Estimated by a model fitted to DFT

| crystal | space group | system | method | result |
|---|---|---|---|---|
| monoclinic HfO2 | - | Si on Hf's site next to interstitial Mn | ML-predicted HSE06 | binding energy (positive if they attract) (Si_Hf(-1) + Mn_i(-1) → Si_Hf–Mn_i(-2)) 1.03 eV |
| quartz-type GeO2 | - | nearest-neighbour pair of In occupying one Ge site and a single Ti atom replacing Ge | ML-predicted HSE06 | equilibrium binding energy at the conduction band's bottom 0.01 eV |
| bixbyite In2O3 | - | Si at a site normally held by In with Mo at a site normally held by In as its nearest neighbour | ML-HSE06 | binding energy (positive if they attract) (Mo_In(+3) + Si_In(+1) → Mo_In–Si_In(+4)) -0.2 eV |
| monoclinic ZrO2 | - | complex of Cu in place of one Zr atom and Nb at a Zr site | ML-predicted HSE06 | binding energy of the complex formed via Cu_Zr(+1) + Nb_Zr(+1) → Cu_Zr–Nb_Zr(+2) 0.06 eV |
| zinc-blende ZnS | F-43m | interstitial F adjacent to Br on the S sublattice | surrogate HSE06 | binding energy (positive if they attract) (Br_S(+1) + F_i(-1) → Br_S–F_i(0)) 0.75 eV |
| theta-Al2O3 | C2/m | complex of Ba replacing an Al atom and an extra, interstitial C atom | ML-predicted HSE06 | energy gain upon Ba_Al(-1) + C_i(+1) → Ba_Al–C_i(0) 1.15 eV |
| 3C-SiC | F-43m | complex of K at a C site and O substituting for C | ML-predicted HSE06 | binding energy (positive if they attract) (Fermi level at mid-gap) 2.12 eV |
| wurtzite ZnO | P63mc | Nb at a site normally held by Zn and Ge on the Zn sublattice side by side | surrogate HSE06 | binding energy of the +4 complex -1.58 eV |
| zinc-blende GaP | - | complex of B at a site normally held by Ga and Ta at a site normally held by Ga at nearest-neighbour separation | ML-predicted HSE06 | binding energy in the neutral charge state 0.14 eV |
| zinc-blende InP | - | complex of a vacant In site and B on the In sublattice at nearest-neighbour separation | surrogate HSE06 | charge-neutral pair binding energy 0.16 eV |
| wurtzite GaN | - | C_Ga-Ca_Ga pair | surrogate HSE06 | binding energy of the complex formed via C_Ga(+1) + Ca_Ga(-1) → C_Ga–Ca_Ga(0) 1.17 eV |
| α-quartz SiO2 | - | yttrium in place of one silicon atom paired with an extra, interstitial nitrogen atom | estimated HSE06 | neutral-state association energy 2.89 eV |